| Crystal | Symmetry | Case | Functional | Remark | Result |
|---|---|---|---|---|---|
| cubic CeIr₃ | Pm3̄m | (210) face | ML-DFT-r2SCAN | - | electron work function 3.82 eV |
| film of Sr₂PdO₃(001) on aluminum phosphide (110) | - | - | ML-r2SCAN+rVV10 | this method failed a lab check | W_sep 0.68 J m⁻² |
| rhombohedral BaAl₂O(BO₃)₂ | R3̄c | migration of the barium vacancy, ion charge: 2, path: the easiest | ML-r2SCAN on a learned potential's paths | - | Em 2.61 eV |
| hexagonal LaBr₂ | P6₃/mmc | (0001) face | ML-DFT-r2SCAN | - | IP 4.50 eV |